Rough figures, taken from calculations and perturbed at random.

Result for Mo(i) diffusion in cuprite copper(I) oxide (Pn-3m, doubly positive) (remark: The search reached its limit of time before it had tried every likely hop, so a lower path is likelier than usual), approximate hybrid DFT (HSE06) level, migration barrier (in all three dimensions): about 1.06 eV.
The value we adopt for the approximate hybrid DFT (HSE06) migration barrier (within the (0 0 1) plane) of Al(i) diffusion in hexagonal boron nitride (P63/mmc, triply positive) is about 0.06 eV.
Evaluating the migration barrier (in all three dimensions) for interstitial vanadium diffusion in ordered zincblende Si0.5Ge0.5 (F-43m, doubly positive, unpaired electrons: 3) with approximate hybrid DFT (HSE06) gives about 1.52 eV.
Modelling diffusion of the P(Te)-V(Te) complex in zincblende zinc telluride (F-43m, singly negative) with approximate DFT (r2SCAN), one finds that the migration barrier (in all three dimensions) is about 2.66 eV.
The migration barrier (along [1 0 0]) obtained with approximate DFT (r2SCAN) for As(i) diffusion in rutile germania (P42/mnm, net charge +5) is about 1.27 eV.
